These calculated values have been blurred a little, so none is exact.

In approximate HSE06+SOC, the hole barrier from the first layer into the second associated with the Cd$_{0.625}$Mg$_{0.375}$Te/Cd$_{0.125}$Mg$_{0.875}$Te heterojunction, pseudomorphic on CdTe(001) is about 0.45 eV.
As for vacancy-mediated Ni diffusion on the Cu sublattice in fcc Cu (Fm$\bar{3}$m), the activation energy of diffusion with approximate r²SCAN comes out at 2.21 eV.
The work of separation obtained with approximate r²SCAN+rVV10 for the hexagonal Lu(10$\bar{1}$0)/orthorhombic Sn$_{2}$S$_{3}$(001) interface (remark: this method failed a lab check: work of separation) is 3.92 J/m².
For a complex of Sn on the Ga site and Sn on the Ga site ($\mathrm{Sn_{Ga}}$–$\mathrm{Sn_{Ga}}$) in wurtzite GaN, we find the approximate HSE binding energy (positive if they attract) (between neutral defects) to be about -0.40 eV.
Going by approximate r²SCAN+rVV10, the work of separation for the tetragonal Ti$_{5}$Te$_{4}$(110)/monoclinic InTaO$_{4}$(010) interface (remark: this method failed a lab check: work of separation) should be 1.37 J/m².
Method: approximate r²SCAN+rVV10 with HSE06 band edges; property: electron barrier; structure: hexagonal Ru(0001) on top of monoclinic NiWO$_{4}$(120) (remark: this method failed a lab check: a barrier's change between two metals on one substrate); value: about 0.68 eV.
As for vacancy-mediated Ge diffusion on the W sublattice in bcc W (Im$\bar{3}$m), the top of the highest hop in which the guest moves with approximate r²SCAN comes out at about 0.3 eV.
System: the interface between K(110) and Ta-terminated Ta$_{2}$B(001); functional: approximate r²SCAN+rVV10; work of separation: about 1.82 J/m².
Approximate r²SCAN predicts the upper bound on the migration barrier (in all three dimensions) for interstitial As ($\mathrm{As_{i}}$) diffusion in rutile SnO$_{2}$ (P4$_{2}$/mnm, q = +5) to be 1.7 eV.
